Surrogate-model predictions

ML-HSE06 predicts that a boron-on-silicon substitution next to a silicon-site vacancy in alpha-quartz silicon dioxide (space group P3221) (remark: shallow levels aren't counted) has an Ec − ε(0/+) of 7.08 eV.
estimated HSE06 gives a calcium-on-silicon substitution next to a phosphorus-on-silicon substitution in zirconium orthosilicate (ZrSiO4) (space group I41/amd) (remark: shallow levels aren't counted) an Ec − ε(3−/−) of 0.38 eV.
ML-predicted HSE06 gives a beryllium-on-indium substitution next to a magnesium-on-indium substitution in bixbyite indium sesquioxide (space group Ia-3) (remark: shallow levels aren't counted) an Ec − ε(−/0) of 1.11 eV.
estimated HSE06 gives Se on N's site next to a vacancy of N in β-Si3N4 (space group P63/m) (remark: shallow levels aren't counted) an Ec − ε(2−/−) of 1.19 eV.
surrogate HSE06 gives a lanthanum-on-boron substitution next to the sodium interstitial in hexagonal boron nitride (remark: shallow levels aren't counted) an Ec − ε(−/0) of 0.53 eV.
ML-HSE06 gives a molybdenum-on-silicon substitution next to a phosphorus-on-silicon substitution in disilicon dinitride oxide (Si2N2O) (space group Cmc21) (remark: shallow levels aren't counted) an Ec − ε(−/0) of 1.68 eV.
estimated HSE06 gives a magnesium-on-gallium substitution next to the manganese interstitial in β-gallia (space group C2/m) (remark: shallow levels aren't counted) an Ec − ε(0/+) of 1.05 eV.
estimated HSE06 predicts that a cadmium-on-beryllium substitution next to a germanium-on-beryllium substitution in wurtzite beryllia (space group P63mc) (remark: shallow levels aren't counted) has an Ec − ε(4−/2−) of 0.48 eV.
estimated HSE06 predicts that a molybdenum-on-silicon substitution next to a phosphorus-on-carbon substitution in 4H-carborundum (remark: shallow levels aren't counted) has an Ec − ε(0/+) of 0.94 eV.
estimated HSE06 gives a gallium-on-zirconium substitution next to the manganese interstitial in monoclinic zirconium oxide (space group P21/c) (remark: shallow levels aren't counted) an Ec − ε(0/+) of 2.27 eV.
ML-HSE06 predicts that an oxygen-on-sulfur substitution next to the hydrogen interstitial in zinc-blende ZnS (space group F-43m) (remark: shallow levels aren't counted) has an Ec − ε(−/+) of 1.02 eV.